1. Fm-3m Ni(100) on Pnnm FeSe2(010): ML-r²SCAN+rVV10 with HSE06 band edges (remark: this method failed a lab check) ΦBn 1.3 eV
2. cubic germanium telluride (100)/monoclinic PbTi3O7(100) interface: ML-r²SCAN+rVV10 (remark: this method failed a lab check) work of separation (WoS) 0.4 J/m²